Machine-learning estimates, not calculations

Crystal, Space group, Case, Method, Result
monoclinic HfO2, P21/c, H at an interstitial site immediately neighbouring Ag substituting for Hf, ML-predicted HSE06, complex binding energy for total charge -4 -0.22 eV
3C-SiC, F-43m, palladium at a carbon site next to a Cu_i interstitial, estimated HSE06, binding energy (positive if they attract) (Pd_C(-2) + Cu_i(+1) → Pd_C–Cu_i(-1)) 1.77 eV
monoclinic ZrO2, -, interstitial N paired with Si at a site normally held by Zr at nearest-neighbour distance, ML-HSE06, binding energy for E_F pinned at the conduction band's bottom 0.26 eV
wurtzite ZnO, P63mc, C_O-V_O complex, surrogate HSE06, neutral complex dissociation energy 0.39 eV
β-Si3N4, -, Ag on Si's site next to Hf on Si's site, estimated HSE06, pair binding energy (Ag_Si(-2) + Hf_Si(0) → Ag_Si–Hf_Si(-2)) 0.36 eV
wurtzite GaN, P63mc, Ag at a site normally held by Ga as a nearest neighbour of O at a site normally held by N, estimated HSE06, binding energy evaluated at mid-gap 1.64 eV
wurtzite AlN, -, Ge_Al-Lu_Al complex, estimated HSE06, binding energy (Fermi level at mid-gap) 0.02 eV
rutile GeO2, P42/mnm, interstitial F atom and interstitial Co side by side, estimated HSE06, binding energy with pair and constituents neutral 3.44 eV